Estimates for ideal, clean interfaces

Crystal, Theory, Remark, Work of separation [J/m²]
digallium pentatelluride (121)/terbium oxytelluride (103) interface, surrogate r²SCAN+rVV10, -, 0.65
CoSn(10-10)/Ca3VN3(010) interface, surrogate r²SCAN+rVV10, this method failed a lab check: work of separation, 1.52
tantalum digermanide (10-10)/nickel monoboride (010) interface, surrogate r²SCAN+rVV10, -, 2.62
rhenium(10-10)/Ta3S2(010) interface, surrogate r²SCAN+rVV10, -, 2.01
CuZn(110)–ruthenium dioxide (101) interface, surrogate r²SCAN+rVV10, "this method has passed no lab check, and failed one on pairs that react", 1.97
Fm-3m ZrO2(110) on Pbcm TlF(100), surrogate r²SCAN+rVV10, -, 0.68
Re(0001) on ScN(001) (rock salt structure), surrogate r²SCAN+rVV10, this method failed its lab check, 2.06
vanadium(110)/tantalum pentoxide (100) interface, surrogate r²SCAN+rVV10, this method failed a lab check: work of separation, 2.75
tungsten carbide (11-20)/NbRu(111) interface, surrogate r²SCAN+rVV10, -, 4.97
CuAl(001)/silver(111) interface, surrogate r²SCAN+rVV10, -, 2.22
YZn(111)/aluminum antimonide (100) interface, surrogate r²SCAN+rVV10, this method failed a lab check: work of separation, 2.43
Pd2Ge(11-21)/magnesium fluoride (101) interface, surrogate r²SCAN+rVV10, this method failed a lab check: work of separation, 0.47